Estimates for ideal, clean interfaces

{"compound": "SrNb2O6(010) grown on Cu2SiSe3(010)", "method": "ML-estimated r2SCAN+rVV10", "ideal work of separation [J m⁻²]": 0.78}
{"compound": "TiB(101) grown on ZrNi3(10-11)", "method": "ML-estimated r2SCAN+rVV10", "ideal work of separation [J m⁻²]": 4.88}